A fitted model's guesses for real and hypothetical materials

Compound & Space group & System & Functional & Work function [eV] \\
\hline
GdSi & Pnma & (001) facet & ML-r2SCAN meta-GGA & 3.14 \\
LuOs2 & P63/mmc & (10-12) surface & ML-r2SCAN meta-GGA & 3.85 \\
BaPdP$_{2}$ & Cmcm & (001) facet & ML-r2SCAN+rVV10 & 3.36 \\
Rh$_{3}$Pd$_{2}$ & I4/mmm & (001) facet & ML-r2SCAN meta-GGA & 4.91 \\
Mg$_{4}$Mn$_{9}$ & R$\bar{3}$m & (10$\bar{1}$4) facet & ML-r2SCAN meta-GGA & 3.66 \\
LaAu2Ge2 & P4/nmm & (100) surface & ML-r2SCAN meta-GGA & 4.12 \\
CoSn$_{2}$ & I4/mcm & (112) facet & ML-r2SCAN+rVV10 & 4.37 \\
VCo$_{5}$Pt$_{6}$ & Immm & (107) facet & ML-r2SCAN meta-GGA & 5.02 \\
ErReSi & Pnma & (100) facet & ML-r2SCAN meta-GGA & 2.87 \\
IrCuZn$_{2}$ & Fm$\bar{3}$m & (331) facet & ML-r2SCAN meta-GGA & 4.61 \\
CaZnSi & P63/mmc & (10-13) surface & ML-r2SCAN meta-GGA & 3.21 \\
La3Mg7Ga4 & P321 & (01-12) surface & ML-r2SCAN meta-GGA & 3.40 \\
RaInSi & P2$_{1}$/c & (100) facet & ML-r2SCAN meta-GGA & 2.49 \\
Pr$_{6}$LaSn$_{2}$ & R$\bar{3}$m & (0001) facet & ML-DFT-LDA & 3.10 \\
Pa$_{5}$Y$_{3}$ & P4/mmm & (104) facet & ML-r2SCAN meta-GGA & 3.59 \\
SrBi$_{2}$ & Fd$\bar{3}$m & (211) facet & ML-r2SCAN meta-GGA & 3.56 \\
Ni3PdGe4 & Pm & (210) surface & ML-r2SCAN meta-GGA & 4.72 \\
Ir$_{3}$Sb & I$\bar{4}$ & (001) facet & ML-r2SCAN meta-GGA & 4.75 \\
Au$_{3}$Ga$_{4}$V$_{2}$ & Immm & (001) facet & ML-r2SCAN meta-GGA & 4.58 \\
PdPbBi & F$\bar{4}$3m & (100) facet & ML-r2SCAN meta-GGA & 4.14 \\
Ac$_{2}$Au$_{3}$Zn & Fmmm & (001) facet & ML-r2SCAN meta-GGA & 3.21 \\
Os$_{2}$CeGaN & Cmcm & (010) facet & ML-r2SCAN meta-GGA & 3.13 \\
LaIrCd$_{2}$ & Cmcm & (131) facet & ML-r2SCAN meta-GGA & 3.58 \\
MnTi$_{2}$N$_{3}$ & Immm & (130) facet & ML-GGA-PBEsol & 3.46 \\